# A fitted model's guesses for possibly hypothetical materials (not first-principles results)

Q: What does ML-r2SCAN give for trigonal Gd2Mg2O5 (P-3m1)?
A: The estimated band gap is 3.85 eV.

Q: What does ML-r2SCAN give for rhombohedral La2Y12Co9SnPb (R-3m)?
A: The estimated band gap is 0.00 eV.

Task: estimate the ML-r2SCAN result for tetragonal Li2IrF6 (P4_2/mnm).
Answer: estimated band gap 0.53 eV

Q: What does ML-r²SCAN+U give for Rb17Fe5O16 (Cm)?
A: The estimated band gap is 2.10 eV.

Q: What does ML-r2SCAN give for rhombohedral TlSiAs (R3m)?
A: The estimated band gap is 0.00 eV.

Q: What does ML-r2SCAN give for cubic HfMnRuAl (F-43m)?
A: The estimated band gap is 0.00 eV.

Q: What does ML-r2SCAN give for tetragonal Pd5Ga2Sn (I4/mmm)?
A: The estimated band gap is 0.00 eV.

Q: What does ML-r2SCAN give for monoclinic Sc2SnO5 (P2_1/c)?
A: The estimated band gap is 3.74 eV.